Machine-learning estimates, not calculations

crystal  method  remark  work of separation [J/m2]
C2/m CoGe(001) on P4mm BaTiO3(100)  surrogate r2SCAN+rVV10  this method failed a lab check: work of separation  1.99
TmTl(111) on top of Cs(100)  surrogate r2SCAN+rVV10  -  0.84
I41/a CaWO4(001) on I4/mmm Ca4As2O(001)  surrogate r2SCAN+rVV10  -  0.68
Pmn21 WTe2(001) on P6/mmm SrAg5(11-21)  surrogate r2SCAN+rVV10  -  0.86